- a-Hf0.35Zr0.33Al0.32O0.959N0.588: ML-r2SCAN with HSE06's shift (remark: a learned potential made the glass; this method failed a lab check) estimated Tauc optical gap 3.53 eV
- a-Y22Se66Ga12: ML-r2SCAN with HSE06's shift (remark: a learned potential made the glass; this method failed a lab check) estimated Tauc optical gap 1.96 eV